Surrogate-model predictions

cubic Ir2P(111) grown on hexagonal Pt2Si3(0001)
functional: estimated r²SCAN+rVV10
interface separation energy: 4 J/m^2

Pm-3m HoMg(100) on I4/mmm Na2HgO2(001)
functional: estimated r²SCAN+rVV10
remark: this method failed a lab check: work of separation
interface separation energy: 2.5 J/m^2

P3121 Se(10-10) on C2/m In2Ge2O7(010)
functional: estimated r²SCAN+rVV10
interface separation energy: 0.6 J/m^2

cubic SrS(100) grown on orthorhombic Na2PtO2(010)
functional: estimated r²SCAN+rVV10
interface separation energy: 0.7 J/m^2

F-43m ZnTe(110) on R-3 Ba2BiSbO6(0001)
functional: estimated r²SCAN+rVV10
interface separation energy: 0.4 J/m^2

Fd-3m LuRh2(100) on R-3m KErS2(10-14)
functional: estimated r²SCAN+rVV10
remark: this method failed a lab check: work of separation
interface separation energy: 1.3 J/m^2

orthorhombic KNbO3(100) grown on cubic LiCl(100)
functional: estimated r²SCAN+rVV10
interface separation energy: 0.3 J/m^2

Fm-3m Ag(100) on R-3m MgAl2Se4(0001)
functional: estimated r²SCAN+rVV10
remark: this method failed a lab check: work of separation
interface separation energy: 0.5 J/m^2

Im-3m W(111) on C2/m As2Te3(001)
functional: estimated r²SCAN+rVV10
remark: this method failed a lab check: work of separation
interface separation energy: 3.4 J/m^2

Pnma ThSe2(001) on Pnnm InS(010)
functional: estimated r²SCAN+rVV10
interface separation energy: 0.9 J/m^2

tetragonal TiAl(101) grown on tetragonal Zr9S2(101)
functional: estimated r²SCAN+rVV10
interface separation energy: 3.1 J/m^2

hexagonal Hf(10-10) grown on orthorhombic Cu3PSe4(110)
functional: estimated r²SCAN+rVV10
remark: this method failed a lab check: work of separation
interface separation energy: 3.4 J/m^2

Ta-ended TaN(10−12) (tungsten carbide structure) covered by Y(0001)
functional: estimated r²SCAN+rVV10
remark: this method has passed no lab check, and failed one on pairs that react
work of interfacial separation per unit area: 2.8 J/m^2

I4/mmm MoSi2(101) on R-3 CaSnF6(11-20)
functional: estimated r²SCAN+rVV10
remark: this method failed a lab check: work of separation
interface separation energy: 0.9 J/m^2

hexagonal WC(10-11) grown on hexagonal MoP(10-11)
functional: estimated r²SCAN+rVV10
interface separation energy: 4.2 J/m^2

cubic Nb(100) grown on orthorhombic Ru4Si3(001)
functional: estimated r²SCAN+rVV10
interface separation energy: 4.6 J/m^2